Predictions of a model fitted to DFT for materials that may not exist (not calculations).

We ran ML-GGA-PBEsol on ScFeAs2 (P3m1) and found that its resistivity ρ at 300 K is 81 μΩ cm.
When Sr10Fe5Bi4Sb6Au5 (P-6m2) is calculated with ML-r²SCAN, the resistivity ρ at 300 K is 88 μΩ cm.
We ran ML-r²SCAN on Sr2AgZn (Amm2) and found that its resistivity ρ at 300 K is 24.4 μΩ cm.
We ran ML-r²SCAN on Al16Co15Te6Pd3 (P42/nnm) and found that its resistivity ρ at 300 K is 24.2 μΩ cm.